Surrogate-model predictions

theta-aluminium oxide (space group C2/m), Si_Al–Ni_i center; ML-predicted HSE (remark: shallow levels aren't counted); double donor level (+/2+) above Ev 2.86 eV
orthorhombic yttrium trifluoride, Pd hopping between interstitial positions, 2+ charge state; estimated HSE; migration barrier 1.87 eV
alpha-quartz silicon dioxide, Hf_Si–Sc_Si center; ML-HSE; binding energy (Hf_Si^{×} + Sc_Si′ -> (Hf_Si-Sc_Si)′, energy cost of separating the pair) -0.19 eV
m-zirconium oxide, Ge_Zr–In_Zr center; ML-estimated HSE (remark: shallow levels aren't counted); acceptor level (−/0) above Ev 0.86 eV
zinc-blende GaP (space group F-43m), Mn on Ga's site next to a vacancy of Ga; ML-estimated HSE (remark: shallow levels aren't counted); donor level (0/+) above Ev 0.06 eV
zircon-type hafnium orthosilicate, Hf_O–Zn_Hf center; ML-predicted HSE; binding energy (Fermi level at the conduction band minimum, energy cost of separating the pair) 0.03 eV
baddeleyite-type hafnium dioxide, Ca_Hf–Ca_Hf center; ML-estimated HSE; binding energy (Ca_Hf′′ + Ca_Hf′′ -> (Ca_Hf-Ca_Hf)′′′′, energy cost of separating the pair) -0.78 eV
HfZrO4 (space group Pc), Ge on Hf's site next to N on O's site, an ordered alloy; estimated HSE (remark: shallow levels aren't counted); transition level (3−/−) above Ev 4.66 eV
wurtzite ZnO (space group P63mc), Mo on Zn's site next to Sc on Zn's site; ML-HSE; binding energy (neutral defects, energy cost of separating the pair) -0.14 eV
anatase titania (space group I4_1/amd), Mg_Ti–W_Ti center; estimated HSE; binding energy (neutral defects, energy cost of separating the pair) 5.03 eV
β-trisilicon tetranitride, Ca_Si–Zr_Si center; ML-predicted HSE (remark: shallow levels aren't counted); double acceptor level (2−/−) above Ev 1.92 eV
2H-tungsten(IV) selenide (space group P6_3/mmc), Cl_Se–Te_Se center; surrogate HSE (remark: shallow levels aren't counted); donor level (0/+) above Ev 1.29 eV